| crystal | symmetry | functional | result |
|---|---|---|---|
| CuS in contact with Si (110) | - | ML-r²SCAN | interface energy 0.16 J/m² |
| ordered SrCd0.5Zn0.5OSe | P3m1 | ML-HSE | predicted band gap 2.71 eV |